{"compound": "Ag₄As₂Se₅", "space_group": "Pnna", "method": "ML-HSE06", "estimated VBM–CBM gap [eV]": 1.49}